* KCdBr₂Cl in P2₁/m: ML-r2SCAN+rVV10 effective mass of holes 3.06 m_e
* Ag₄CuV₅O₁₅Cl in P4: ML-r2SCAN meta-GGA effective mass of holes 8.1 m_e